ML-r2SCAN+rVV10 with HSE06 band edges predicts that a trigonal SrMg₂Bi₂ (0001)/orthorhombic MoO₃ (100) heterostructure has a VBO (SrMg₂Bi₂ relative to MoO₃) of 3.4 eV.

ML-r2SCAN+rVV10 with HSE06 band edges predicts that a cubic NaCl (110)/orthorhombic MgGeN₂ (010) heterostructure has a VBO (NaCl relative to MgGeN₂) of -2.1 eV.

ML-r2SCAN+rVV10 with HSE06 band edges gives a cubic NaF (100)/orthorhombic CaTiO₃ (010) heterostructure a VBO (NaF relative to CaTiO₃) of -2.7 eV.

ML-r2SCAN+rVV10 with HSE06 band edges gives I-42d CuAlS2(101) on Fm-3m AgBr(110) a VBO (CuAlS₂ relative to AgBr) of 0.5 eV.